Estimated by a model fitted to DFT

| Formula | Space group | System | Method | Result |
|---|---|---|---|---|
| monoclinic ZrO2 | - | indium substitutional on zirconium next to a hafnium substitutional on zirconium (In_Zr–Hf_Zr) | surrogate hybrid DFT (HSE06) | binding energy (positive if they attract) (Hf_Zr(0) + In_Zr(-1) → Hf_Zr–In_Zr(-1)) 0.01 eV |
| wurtzite GaN | P63mc | interstitial Ga next to interstitial N | estimated hybrid DFT (HSE06) | binding energy (positive if they attract) (Fermi level at the valence band's top) -1.3 eV |
| ordered Hf0.5Zr0.5O2 | Pc | missing hafnium atom next to an aluminum substitutional on zirconium (v_Hf–Al_Zr), an ordered alloy | ML-predicted hybrid DFT (HSE06) | binding energy (positive if they attract) (Al_Zr(-1) + v_Hf(-4) → Al_Zr–v_Hf(-5)) -0.07 eV |
| anatase TiO2 | - | chlorine interstitial defect next to a zirconium substitutional on titanium (Cl_i–Zr_Ti) | ML-estimated hybrid DFT (HSE06) | binding energy (positive if they attract) (between neutral defects) 0.08 eV |
| ZnTe | - | oxygen substitutional on tellurium next to a carbon substitutional on tellurium (O_Te–C_Te) | estimated hybrid DFT (HSE06) | binding energy (positive if they attract) (C_Te(0) + O_Te(0) → C_Te–O_Te(0)) 0.22 eV |
| o-HfO2 | Pca21 | manganese interstitial defect next to an aluminum substitutional on hafnium (Mn_i–Al_Hf) | ML-predicted hybrid DFT (HSE06) | binding energy (positive if they attract) (Al_Hf(-1) + Mn_i(+1) → Al_Hf–Mn_i(0)) 1.03 eV |
| ZnO | - | hafnium substitutional on zinc next to a carbon substitutional on oxygen (Hf_Zn–C_O) | ML-estimated hybrid DFT (HSE06) | binding energy (positive if they attract) (C_O(+2) + Hf_Zn(+2) → C_O–Hf_Zn(+4)) -1.33 eV |
| 4H-SiC | - | sodium interstitial defect next to a germanium substitutional on carbon (Na_i–Ge_C) | estimated hybrid DFT (HSE06) | binding energy (positive if they attract) (Ge_C(0) + Na_i(+1) → Ge_C–Na_i(+1)) 0.28 eV |